1. AlBLaOxNy glass (Al:B:La = 82:9:9, O:N = 90:10): ML-r2SCAN+rVV10 (remark: a learned potential made the glass) energy of formation ΔE_f -3.0 eV atom⁻¹
2. Ge0.22Te0.4S0.38 glass: ML-r2SCAN+rVV10 (remark: a learned potential made the glass) energy of formation ΔE_f -0.1 eV atom⁻¹
3. Al0.39Si0.37Y0.24O1.685 glass: ML-r2SCAN+rVV10 (remark: a learned potential made the glass) energy of formation ΔE_f -3.3 eV atom⁻¹
4. amorphous Nb66Hf28Pb6 oxide: ML-r2SCAN+rVV10 (remark: a learned potential made the glass) energy of formation ΔE_f -3.0 eV atom⁻¹